ML estimates for materials that may not exist

Within ML-r2SCAN, ThAlAu [No. 187] is found to have an imaginary dielectric function ε_2(633 nm) of 23.
Within ML-r2SCAN, Hf3GeO [No. 63] is found to have an imaginary dielectric function ε_2(633 nm) of 19.
Within ML-r2SCAN, CaCuGa [Imm2] is found to have an imaginary dielectric function ε_2(633 nm) of 22.
Within ML-r2SCAN, CoNi4Rh [No. 191] is found to have an imaginary dielectric function ε_2(633 nm) of 28.
Within ML-r2SCAN, ScW2 [No. 227] is found to have an imaginary dielectric function ε_2(633 nm) of 33.
Within ML-r2SCAN, ErHgGa [No. 186] is found to have an imaginary dielectric function ε_2(633 nm) of 35.
MnAgAs [No. 129] was studied in ML-r2SCAN, where its imaginary dielectric function ε_2(633 nm) equals 20.
Within ML-r2SCAN, V2TaGe2 [No. 127] is found to have an imaginary dielectric function ε_2(633 nm) of 20.